Estimated by a model fitted to DFT

Compound; Functional; Work of separation per unit area [J/m2]
PtSi(101) [Pnma] grown on Mo(110) [Im-3m]; ML-r2SCAN+rVV10; 4
Pbcn BiVO4(010) on Fm-3m SrCl2(110); ML-r2SCAN+rVV10; 0.6